Machine-learning estimates, not calculations

{"formula": "SiC", "sg": "P6_3mc", "case": "Vac_Si-mediated Li_Si diffusion, 4H, +1 charge state", "xc": "ML-estimated r2SCAN", "migration barrier [eV]": 4.24}
{"formula": "ZnSe", "sg": "F-43m", "case": "Mn migration by the interstitial mechanism, zinc-blende, charge +1", "xc": "estimated r2SCAN", "migration barrier [eV]": 0.48}
{"formula": "AlAs", "sg": "F-43m", "case": "Vac_As-mediated N_As diffusion, zinc-blende, +3 charge state", "xc": "ML-predicted HSE06", "migration barrier [eV]": 2.37}
{"formula": "ZnTe", "sg": "F-43m", "case": "Zr migration by the vacancy mechanism, zinc-blende, on Zn's site, paired with a vacancy of Zn, charge 0", "xc": "ML-HSE06", "migration barrier [eV]": 1.5}
{"formula": "YOF", "sg": "R-3m", "case": "Ta interstitial migration, rhombohedral, +5 charge state", "xc": "estimated r2SCAN", "migration barrier [eV]": 2.57}
{"formula": "Al2O3", "sg": "C2/m", "case": "K migration by the vacancy mechanism, θ-phase, on Al's site, paired with a vacancy of Al, charge -5", "xc": "ML-HSE06", "migration barrier [eV]": 2.83}
{"formula": "CaF2", "sg": "Fm-3m", "case": "Vac_Ca-mediated Ge_Ca diffusion, fluorite-type, -2 charge state", "xc": "ML-r2SCAN", "migration barrier [eV]": 1.75}
{"formula": "Si2N2O", "sg": "Cmc21", "case": "I migration by the interstitial mechanism, orthorhombic, charge -1", "xc": "ML-predicted r2SCAN", "migration barrier [eV]": 0.8}
{"formula": "TiO2", "sg": "I41/amd", "case": "Y migration by the vacancy mechanism, anatase, on Ti's site, paired with a vacancy of Ti, charge -5", "xc": "surrogate r2SCAN", "migration barrier [eV]": 2.41}
{"formula": "GaP", "sg": "F-43m", "case": "Ta interstitial migration, zinc-blende, +2 charge state", "xc": "ML-estimated HSE06", "migration barrier [eV]": 1.86}
{"formula": "YF3", "sg": "Pnma", "case": "Zr interstitial migration, orthorhombic, +4 charge state", "xc": "ML-estimated r2SCAN", "migration barrier [eV]": 2.24}
{"formula": "BN", "sg": "F-43m", "case": "Ca interstitial migration, zinc-blende, +2 charge state", "xc": "ML-estimated r2SCAN", "migration barrier [eV]": 1.77}